# Predictions of a model fitted to DFT for real and hypothetical materials (not calculations)

According to ML-r2SCAN+rVV10, Ag1 Ce1 Se2 Sr1 Te1 [#63] has a CBM effective mass of 2.47 m0.
According to ML-r2SCAN+rVV10, Ce3P4H26C6Cl22 [P1] has a CBM effective mass of 48 m0.
At the ML-r2SCAN+rVV10 level, Al5Si4C4N5 [Cmc21] shows a CBM effective mass of 0.47 m0.
At the ML-r2SCAN+rVV10 level, In4 Mg1 P4 Te1 [#1] shows a CBM effective mass of 0.114 m0.
At the ML-r2SCAN+rVV10 level, Ag1 Ga2 In1 K5 P5 [#166] shows a CBM effective mass of 0.31 m0.
At the ML-r2SCAN meta-GGA level, P2 Se7 Zn2 [#5] shows a CBM effective mass of 0.77 m0.
According to ML-r2SCAN+U, Mn7 O24 P6 [#2] has a CBM effective mass of 5.5 m0.
At the ML-r2SCAN meta-GGA level, Ca6 O18 W3 Y2 [#143] shows a CBM effective mass of 4.6 m0.
According to ML-r2SCAN meta-GGA, RbCuMo2O8 [P1] has a CBM effective mass of 13.6 m0.
At the ML-r2SCAN meta-GGA level, NaTcF5 [C2/c] shows a CBM effective mass of 3.7 m0.
According to ML-r2SCAN meta-GGA, Li1 Na2 Np3 S6 [#12] has a CBM effective mass of 0.47 m0.
According to ML-r2SCAN meta-GGA, Ba1 O6 Pa2 [#12] has a CBM effective mass of 10.0 m0.
According to ML-r2SCAN+U, O12 Si1 Sn8 [#11] has a CBM effective mass of 0.70 m0.
At the ML-r2SCAN meta-GGA level, MgAg2GeSeS3 [P1] shows a CBM effective mass of 0.232 m0.
At the ML-r2SCAN meta-GGA level, F5 Ni1 Tl1 [#15] shows a CBM effective mass of 0.59 m0.
At the ML-r2SCAN+rVV10 level, La3BiTe6 [Cmc21] shows a CBM effective mass of 0.72 m0.
According to ML-r2SCAN meta-GGA, Ge2 N4 Ti1 [#64] has a CBM effective mass of 0.54 m0.
At the ML-r2SCAN+rVV10 level, CaHAsO4·H2O [Pbcn] shows a CBM effective mass of 0.54 m0.
At the ML-r2SCAN meta-GGA level, O8 Pd3 Sn1 [#9] shows a CBM effective mass of 1.71 m0.
At the ML-r2SCAN meta-GGA level, Cs6KPr3Mo2S6O32 [R-3m] shows a CBM effective mass of 13.1 m0.
According to ML-r2SCAN meta-GGA, ZnThMo3O12 [P63/m] has a CBM effective mass of 5.4 m0.
At the ML-r2SCAN meta-GGA level, BaZr(BO3)2 [R-3c] shows a CBM effective mass of 1.66 m0.
According to ML-r2SCAN+rVV10, CaMgCdSi2O7 [P-421m] has a CBM effective mass of 0.47 m0.
At the ML-r2SCAN meta-GGA level, Er2CuZr4O12 [P-1] shows a CBM effective mass of 10.0 m0.
At the ML-r2SCAN+U level, O8 Sr1 Te1 V2 [#155] shows a CBM effective mass of 3.8 m0.
According to ML-r2SCAN meta-GGA, Ga2Ge2TeSe [P-1] has a CBM effective mass of 0.154 m0.
At the ML-r2SCAN meta-GGA level, Ba4TiGeS7 [Pmm2] shows a CBM effective mass of 2.8 m0.
At the ML-r2SCAN meta-GGA level, Ba2HfO2S2 [I4/mmm] shows a CBM effective mass of 0.53 m0.
According to ML-r2SCAN+rVV10, Bi1 In1 S2 Se1 [#11] has a CBM effective mass of 0.37 m0.
At the ML-r2SCAN meta-GGA level, Ba2 In1 Li1 O4 [#82] shows a CBM effective mass of 0.46 m0.
At the ML-r2SCAN+rVV10 level, Cs1 Mg1 S3 Y1 [#63] shows a CBM effective mass of 0.72 m0.
According to ML-r2SCAN+U+rVV10, Cl5 K1 Mn1 Sr1 [#15] has a CBM effective mass of 0.60 m0.